Surrogate-model predictions:

ML-r²SCAN+rVV10 predicts that 81.8La2O3-10.9MgO-7.3HfO2 glass (mol%) (remark: a learned potential made the glass) has an E_form of -3.6 eV/atom. ML-DFT-r2SCAN gives Pd74N16Y10 glass (remark: a learned potential made the glass) an E_form of -0.3 eV/atom. ML-r²SCAN+rVV10 gives 86.5Y2O3-5.8Nb2O5-7.7ZrO2 glass (mol%) (remark: a learned potential made the glass) an E_form of -3.8 eV/atom. ML-r²SCAN+rVV10 gives 94.7SnO2-5.3Sc2O3 glass (mol%) (remark: a learned potential made the glass) an E_form of -1.9 eV/atom. ML-r²SCAN+rVV10 gives amorphous Al49Si31Nb20 oxide (remark: a learned potential made the glass) an E_form of -3.0 eV/atom. ML-r²SCAN+rVV10 gives Ge64Zn14Te22 glass (remark: a learned potential made the glass) an E_form of 0.1 eV/atom. ML-r²SCAN+rVV10 predicts that 46SnO2-20ZrO2-18ZnO-16WO3 glass (mol%) (remark: a learned potential made the glass) has an E_form of -2.2 eV/atom. ML-r²SCAN+rVV10 gives Ga27S41Se23Te9 glass (remark: a learned potential made the glass) an E_form of -0.4 eV/atom. ML-r²SCAN+rVV10 gives amorphous H34N32Y15Si19 at 2.492 g/cm³ (remark: a learned potential made the glass) an E_form of -1.0 eV/atom. ML-DFT-r2SCAN gives amorphous Ti75P25 (remark: a learned potential made the glass) an E_form of -0.7 eV/atom. ML-r²SCAN+rVV10 gives amorphous Zn51W23Ge21Al5 oxide (remark: a learned potential made the glass) an E_form of -1.9 eV/atom. ML-r²SCAN+rVV10 predicts that amorphous Co86Si9La5 oxide (remark: a learned potential made the glass) has an E_form of -1.9 eV/atom. ML-r²SCAN+rVV10 gives amorphous Zr93Cr7 oxide (remark: a learned potential made the glass) an E_form of -3.6 eV/atom. ML-r²SCAN+rVV10 gives amorphous Fe64Al36 oxide (remark: a learned potential made the glass) an E_form of -2.5 eV/atom. ML-r²SCAN+rVV10 gives 25.8La2O3-47.8TiO2-26.4MgO glass (mol%) (remark: a learned potential made the glass) an E_form of -3.5 eV/atom. ML-r²SCAN+rVV10 gives amorphous Ge19Se71Te10 (remark: a learned potential made the glass) an E_form of -0.1 eV/atom. ML-r²SCAN+rVV10 predicts that amorphous Si41W59 at 1.956 g/cm³ (remark: a learned potential made the glass) has an E_form of 0.3 eV/atom. ML-r²SCAN+rVV10 gives La0.91Si0.09O1.222N0.216 glass (remark: a learned potential made the glass) an E_form of -3.3 eV/atom. ML-r²SCAN+rVV10 predicts that B35Zr49H16 glass (ρ = 2.249 g/cm³) (remark: a learned potential made the glass) has an E_form of -0.3 eV/atom. ML-r²SCAN+rVV10 gives 32.5La2O3-59.6SiO2-7.9GeO2 glass (mol%) (remark: a learned potential made the glass) an E_form of -3.3 eV/atom. ML-r²SCAN+rVV10 gives 59.6Bi2O3-23.9Nb2O5-16.5TiO2 glass (mol%) (remark: a learned potential made the glass) an E_form of -2.0 eV/atom. ML-r²SCAN+rVV10 gives 57Y2O3-43P2O5 glass (mol%) (remark: a learned potential made the glass) an E_form of -3.3 eV/atom. ML-r²SCAN+rVV10 predicts that Si0.5Zr0.5O1.714N0.19 glass (remark: a learned potential made the glass) has an E_form of -3.1 eV/atom. ML-r²SCAN+rVV10 predicts that As43Bi6Se22Te29 glass (remark: a learned potential made the glass) has an E_form of 0.0 eV/atom. ML-r²SCAN+rVV10 predicts that amorphous In14Ge10Se66S10 (remark: a learned potential made the glass) has an E_form of -0.2 eV/atom. ML-r²SCAN+rVV10 predicts that Te5Se95 glass (remark: a learned potential made the glass) has an E_form of 0.1 eV/atom. ML-r²SCAN+rVV10 gives 63.4SnO2-13.4In2O3-8.5Ga2O3-14.6ZnO glass (mol%) (remark: a learned potential made the glass) an E_form of -1.8 eV/atom. ML-r²SCAN+rVV10 predicts that Hf0.4La0.34W0.26O1.653N0.292 glass (remark: a learned potential made the glass) has an E_form of -3.1 eV/atom. ML-r²SCAN+rVV10 predicts that 51.3Al2O3-16.8La2O3-31.9TiO2 glass (mol%) (remark: a learned potential made the glass) has an E_form of -3.4 eV/atom. ML-r²SCAN+rVV10 gives amorphous Zr48Hf37Co15 oxide (remark: a learned potential made the glass) an E_form of -3.5 eV/atom. ML-r²SCAN+rVV10 gives 40.8Al2O3-35.2SiO2-23.9ZrO2 glass (mol%) (remark: a learned potential made the glass) an E_form of -3.2 eV/atom. ML-DFT-r2SCAN predicts that Ni43Mo34N23 glass (remark: a learned potential made the glass) has an E_form of 0.0 eV/atom.